Surrogate-model predictions

Compound  Space group  System  Method  Result
4H-SiC  -  Si vacancy paired with interstitial Co  estimated HSE06  association energy for v_Si(0) + Co_i(+1) → v_Si–Co_i(+1) 3.02 eV
theta-Al2O3  -  F replacing an O atom paired with a C_i interstitial  surrogate HSE06  association energy for F_O(+1) + C_i(-2) → F_O–C_i(-1) 2.53 eV
HfO2  Pca21  N on O's site next to Nb on Hf's site  estimated HSE06  binding energy (positive if they attract) (N_O(+3) + Nb_Hf(+1) → N_O–Nb_Hf(+4)) -0.15 eV
wurtzite GaN  -  interstitial Li atom and Li at an interstitial site on neighbouring sites  ML-predicted HSE06  pair binding energy for a Fermi level at the conduction band's bottom -0.29 eV
zinc-blende GaAs  -  complex of a K_Ga substitution and a Cr atom at an interstitial site  ML-estimated HSE06  binding energy (Fermi level at the valence band's top) 0.77 eV